Estimates from a network trained on simulations for possibly hypothetical materials.

monolayer BiOBr/Ti₂CCl₂ interface; ML-r2SCAN+rVV10; work per unit area to rigidly separate the interface: 0.22 J/m2